| crystal | symmetry | theory | remark | highest optical phonon frequency at Γ [cm-1] |
|---|---|---|---|---|
| MgBaNaKI6 | Cc, No. 9 | ML-DFT (r2SCAN) | without LO-TO splitting | 220 |